According to ML-r2SCAN+rVV10 with HSE06 band edges, monolayer HfSe2 on 1T-TaS2 (remark: this method failed a lab check) has an electron barrier of 0.46 eV.

According to ML-r2SCAN, triclinic La11 Nb3 O24 [P1] has an electronic permittivity of 4.36.

At the ML-r2SCAN level, orthorhombic Bi1 In1 Se6 Tb2 [P2₁2₁2₁] shows a formation energy of -1.35 eV per atom.

According to ML-r2SCAN+rVV10, non-crystalline Se₄₂Nb₅₈ (remark: a learned potential made the glass) has a density of 6.84 g/cm³.